Estimates, from a fitted model

Typical value at room temperature, ML-estimated band gap of Cs4Ge0.6Si0.4Te4: 2.00 eV
Typical value at room temperature, ML-estimated band gap of K2Ag2SnO4: 2.70 eV
Typical value at room temperature, ML-estimated band gap of Tl2In2SnSe6 (Cc, #9): 1.36 eV
Typical value at room temperature, ML-estimated band gap of Sr0.96Ca0.04O3H4: 5.41 eV
Typical value at room temperature, ML-estimated band gap of ordered Mg2.25Zn0.75NiO4: 4.54 eV
Typical value at room temperature, ML-estimated band gap of neodymium diselenide (NdSe2): 1.32 eV
Typical value at room temperature, ML-estimated band gap of Al4CdP4Se (R3m, #160): 2.19 eV
Typical value at room temperature, ML-estimated band gap of BFe3TeO9 (P6_3, #173): 2.39 eV
Typical value at room temperature, ML-estimated band gap of Bi2SiS5 (Pnma, #62): 1.40 eV
Typical value at room temperature, ML-estimated band gap of Ba2TaGaO6 (P2_1/c, #14): 3.73 eV
Typical value at room temperature, ML-estimated band gap of Ag2Sb0.96As0.04P2Se7: 1.54 eV
Typical value at room temperature, ML-estimated band gap of InGaCu0.8Tl0.2S3.5: 1.96 eV